Machine-learning estimates, not calculations

{"formula": "SiC", "case": "Co substituting Si and migrating via a Si vacancy with charge +2, 3C", "xc": "surrogate r2SCAN", "hopping barrier for long-range diffusion [eV]": 5.53}
{"formula": "wurtzite AlN", "case": "S on the N site beside Fe in place of one Al atom", "xc": "estimated HSE06", "binding energy (positive if they attract) (Fe_Al(-1) + S_N(0) → Fe_Al–S_N(-1)) [eV]": 0.93}
{"formula": "Ge", "sg": "Fd-3m", "case": "P migration by the vacancy mechanism, diamond-cubic, on Ge's site, paired with a vacancy of Ge, charge -1", "xc": "ML-predicted r2SCAN", "migration barrier [eV]": 1.47}
{"formula": "monoclinic ZrO2", "sg": "P21/c", "case": "Y substituting for Zr next to an extra, interstitial C atom", "xc": "ML-HSE06", "remark": "shallow levels aren't counted", "depth of the -2/-3 level below the CBM [eV]": 1.35}
{"formula": "Si2N2O", "sg": "Cmc21", "case": "nearest-neighbour configuration of the P-on-Si substitution and substitutional La on the Si site", "xc": "ML-predicted HSE06", "remark": "shallow levels aren't counted", "transition level below conduction band (+2/+1) [eV]": 6.37}
{"formula": "α-Al2O3", "case": "W_Al substitutional defect next to Be at a site normally held by Al", "xc": "surrogate HSE06", "complex binding energy, Be_Al(-1) + W_Al(+2) → Be_Al–W_Al(+1) [eV]": 1.18}
{"formula": "Hf0.5Zr0.5O2 in hafnia's polar orthorhombic form, with Hf and Zr in alternate (001) planes", "case": "Be on the Zr sublattice directly beside F at a site normally held by O", "xc": "ML-HSE06", "binding energy (positive if they attract) (between neutral defects) [eV]": 4.77}
{"formula": "SiO2", "sg": "P3221", "case": "migration of interstitial Ga, α-quartz, charge +1", "xc": "ML-predicted r2SCAN", "kinetic barrier to long-range diffusion [eV]": 0.29}
{"formula": "β-Ga2O3", "case": "Si_O-Fe_i complex", "xc": "ML-estimated HSE06", "remark": "shallow levels aren't counted", "E(+7/+6) − E_VBM [eV]": 0.5}
{"formula": "zinc-blende GaP", "sg": "F-43m", "case": "Sr on Ga's site next to a vacancy of Ga", "xc": "estimated HSE06", "remark": "shallow levels aren't counted", "+1/0 ionization level above the VBM [eV]": 0.21}
{"formula": "InGaZnO4", "sg": "P2/m", "case": "Al_In-Zn_Ga pair, an ordered alloy", "xc": "ML-estimated HSE06", "remark": "shallow levels aren't counted", "+1/0 thermodynamic level (from VBM) [eV]": 0.17}
{"formula": "β-Si3N4", "sg": "P63/m", "case": "Hf_Si-Te_N complex", "xc": "ML-HSE06", "fixed-charge binding energy for Hf_Si(0) + Te_N(-1) → Hf_Si–Te_N(-1) [eV]": 1.74}
{"formula": "MgO", "case": "I_O with a neighbouring V_O in charge state +3, rock-salt", "xc": "estimated r2SCAN", "migration energy [eV]": 2.98}
{"formula": "rhombohedral LaAlO3", "case": "B in place of one Al atom paired with Sc at an Al site", "xc": "surrogate HSE06", "binding energy associated with B_Al(+2) + Sc_Al(0) → B_Al–Sc_Al(+2) [eV]": 0.44}
{"formula": "zinc-blende BAs", "case": "fluorine atom occupying an arsenic site paired with germanium substituting for boron", "xc": "estimated HSE06", "binding energy (positive if they attract) (Fermi level at the valence band's top) [eV]": -0.06}
{"formula": "wurtzite GaN", "case": "F_N-Sb_Ga complex", "xc": "ML-estimated HSE06", "binding energy (positive if they attract) (Fermi level at the valence band's top) [eV]": -2.12}
{"formula": "polar orthorhombic HfO2", "case": "nearest-neighbour pair of one W atom in place of a host Hf atom and W substituting for Hf", "xc": "surrogate HSE06", "remark": "shallow levels aren't counted", "transition level above valence band (+3/+2) [eV]": 2.81}
{"formula": "wurtzite BeO", "case": "nearest-neighbor pair of a Zr atom occupying a Be site and Li substituting for Be", "xc": "surrogate HSE06", "energy lowering upon pairing, Li_Be(-1) + Zr_Be(-2) → Li_Be–Zr_Be(-3) [eV]": -0.69}
{"formula": "ZnTe", "sg": "F-43m", "case": "substitutional Ga on the Zn sublattice next to a Mn atom at an interstitial site", "xc": "ML-predicted HSE06", "binding energy (positive if they attract) (Ga_Zn(+1) + Mn_i(+1) → Ga_Zn–Mn_i(+2)) [eV]": -0.12}
{"formula": "c-Si", "case": "Co atom at an interstitial site beside a Cl interstitial", "xc": "ML-HSE06", "binding energy (Fermi level at the valence band's top) [eV]": 0.01}
{"formula": "bixbyite In2O3", "case": "Zn interstitial in the 0 charge state", "xc": "surrogate HSE06", "long-range migration barrier [eV]": 0.61}
{"formula": "SnO", "sg": "P4/nmm", "case": "migration of interstitial Fe, tetragonal, charge +1", "xc": "estimated r2SCAN", "kinetic barrier to long-range diffusion [eV]": 0.49}
{"formula": "bulk hexagonal BN", "case": "Fe atom at an interstitial site next to a Ni interstitial", "xc": "estimated HSE06", "binding energy (positive if they attract) (between neutral defects) [eV]": 1.26}
{"formula": "SiGe, ordered as zinc blende (the real alloy is random)", "case": "nearest-neighbour pair of one Ni atom in an interstitial position and a vacancy on the Ge sublattice", "xc": "ML-HSE06", "energy lowering upon pairing, v_Ge(0) + Ni_i(0) → v_Ge–Ni_i(0) [eV]": 1.54}